Estimates for ideal, clean interfaces

Formula, Method, Remark, Ideal work of separation [J/m2]
Pna21 CdP2(110) on Pm-3m Sr3BiN(110), ML-estimated r²SCAN+rVV10, -, 0.9
Mo2GaC(10-12) (P63/mmc)/RuB2(100) (Pmmn) junction, ML-estimated r²SCAN+rVV10, -, 3.1
La(111) on Ti5Si3(10−10) (Mn5Si3 structure), ML-estimated r²SCAN+rVV10, "this method has passed no lab check, and failed one on pairs that react", 2.7
In(110) (I4/mmm)/Ru(0001) (P63/mmc) junction, ML-estimated r²SCAN+rVV10, -, 2.9
PtTe(0001) (R-3m)/Ta3B2(100) (P4/mbm) junction, ML-estimated r²SCAN+rVV10, -, 2
Ag2ZnSiS4(010) (Pc)/ZnO(10-10) (P63mc) junction, ML-estimated r²SCAN+rVV10, -, 0.7
PtGe2(110) (Pnnm)/ThSe2(101) (Pnma) junction, ML-estimated r²SCAN+rVV10, this method failed a lab check: work of separation, 0.6
PtSn2(111) (Fm-3m)/SrSn(111) (Cmcm) junction, ML-estimated r²SCAN+rVV10, -, 1.2
P63/mcm Ta5N6(0001) on P6/mmm ScB2(10-11), ML-estimated r²SCAN+rVV10, -, 3
HfTe2(0001) (P-3m1)/SiC(111)A (F-43m) junction, ML-estimated r²SCAN+rVV10, this method failed a lab check: work of separation, 0.7
Cu(100) (Fm-3m)/LuRh2(111) (Fd-3m) junction, ML-estimated r²SCAN+rVV10, -, 3.7
P63/mmc Er(10-10) on P63/mmc BN(0001), ML-estimated r²SCAN+rVV10, this method failed a lab check: work of separation, 0.7
W(100) (Pm-3n)/HgI2(001) (P42/nmc) junction, ML-estimated r²SCAN+rVV10, this method failed a lab check: work of separation, 1.6
W2C(010) (Pbcn)/Sr2TiO4(110) (I4/mmm) junction, ML-estimated r²SCAN+rVV10, this method failed a lab check: work of separation, 2.2
NbAs(101) (I41md)/Mg2Sn(110) (Fm-3m) junction, ML-estimated r²SCAN+rVV10, this method failed a lab check: work of separation, 1.7
Cmcm ScGe2(010) on Im-3m K(110), ML-estimated r²SCAN+rVV10, -, 1.1
P42/n Nb3Si(110) on Pnnm RuAs2(010), ML-estimated r²SCAN+rVV10, this method failed a lab check: work of separation, 3.9
LaMg3(111) (Fm-3m)/CoGa3(111) (P42/mnm) junction, ML-estimated r²SCAN+rVV10, -, 2.6
TaB2(10-11) (P6/mmm)/Tb(10-11) (P63/mmc) junction, ML-estimated r²SCAN+rVV10, -, 3.2
TiRe(100) (Pm-3m)/Ti8C5(0001) (R-3m) junction, ML-estimated r²SCAN+rVV10, -, 5.8
V3B4(112) (Immm)/PdSi(101) (Pnma) junction, ML-estimated r²SCAN+rVV10, -, 3
TeO2(101) (P41212)/Ca4Sb2O(001) (I4/mmm) junction, ML-estimated r²SCAN+rVV10, -, 1.1
Pm-3m Pd3Sn(100) on Fm-3m ScSb(100), ML-estimated r²SCAN+rVV10, -, 3.1
NbAs(001) (I41md)/Co(0001) (P63/mmc) junction, ML-estimated r²SCAN+rVV10, -, 4.3